Values estimated by a neural network for possibly hypothetical materials (not simulated directly)

Hf6Ni23 (Fm-3m)
functional: ML-r²SCAN+rVV10
magnitude of the spin polarisation P at the Fermi energy: 35.3 %